Estimates for ideal, clean interfaces

| Crystal | Functional | Remark | W_sep [J/m²] |
|---|---|---|---|
| Pm-3m PrHg(111) on Fd-3m LaPt2(111) | ML-estimated r2SCAN+rVV10 | - | 3 |
| Sc₂S₃(001)/RbNdO₂(101̄4) stack | ML-estimated r2SCAN+rVV10 | - | 0.8 |
| hexagonal Co(0001)/SrTl(100) stack | ML-estimated r2SCAN+rVV10 | - | 2.1 |
| V₃S(110)/KAs(001) stack | ML-estimated r2SCAN+rVV10 | this method failed a lab check: work of separation | 0.6 |
| YIr₂(100)/Mo(111) stack | ML-estimated r2SCAN+rVV10 | - | 4.3 |
| P-6m2 NbN(10-11) on P63/mmc Mg(10-11) | ML-estimated r2SCAN+rVV10 | - | 2.2 |
| NiB(010)/cubic ZnS(110) stack | ML-estimated r2SCAN+rVV10 | this method failed a lab check: work of separation | 0.9 |
| Fm-3m ThO2(111) on R-3m RbErO2(0001) | ML-estimated r2SCAN+rVV10 | - | 0.2 |
| NiAs(101̄1)/Hf(0001) stack | ML-estimated r2SCAN+rVV10 | - | 4 |
| NbRh₃(111)/Nb(110) stack | ML-estimated r2SCAN+rVV10 | - | 5 |
| ZrN(100)/TaN(101̄0) [P6̄m2] stack | ML-estimated r2SCAN+rVV10 | - | 2.2 |
| LiZn(111)/BeSe(110) stack | ML-estimated r2SCAN+rVV10 | this method failed a lab check: work of separation | 0.7 |
| Fe(100)/ZnIn₂Se₄(100) stack | ML-estimated r2SCAN+rVV10 | this method failed a lab check: work of separation | 1.4 |
| Y₂BiO₂(001)/Bi₂TeO₅(100) stack | ML-estimated r2SCAN+rVV10 | this method failed a lab check: work of separation | 2.6 |
| ZnGeP₂(110)/Ca₂Ta₂O₇(110) stack | ML-estimated r2SCAN+rVV10 | - | 0.8 |
| C2/c GdNbO4(010) on I41/amd HfSiO4(110) | ML-estimated r2SCAN+rVV10 | - | 1.1 |
| LuRh₂(110)/Ag(111) stack | ML-estimated r2SCAN+rVV10 | - | 2.7 |
| Fm-3m Yb(111) on C2/m Nb2Se(100) | ML-estimated r2SCAN+rVV10 | - | 1.7 |
| Fd-3m YPt2(111) on Pm-3m TaIr3(111) | ML-estimated r2SCAN+rVV10 | - | 4.3 |
| HfTe₂(0001)/Li(100) stack | ML-estimated r2SCAN+rVV10 | - | 1.3 |
| Ni(110)/Cu₃Al(001) stack | ML-estimated r2SCAN+rVV10 | - | 4 |
| Mo₂C(101)/RuAl(110) stack | ML-estimated r2SCAN+rVV10 | - | 4.3 |
| P63/m Nb3S4(10-10) on Pm-3m YPd3(110) | ML-estimated r2SCAN+rVV10 | - | 2 |
| Y₂C(0001)/In₄Sn₃O₁₂(011̄) stack | ML-estimated r2SCAN+rVV10 | this method failed a lab check: work of separation | 4.2 |